These calculated values have been blurred a little, so none is exact

1. bixbyite In2O3, Zr on the In sublattice as a nearest neighbour of the V_O defect: approximate HSE06 binding energy in the neutral charge state -1.38 eV
2. diamond-cubic Ge, Sn_Ge substitution beside Al substituting for Ge: approximate HSE06 binding energy, neutral complex from neutral partners -0.03 eV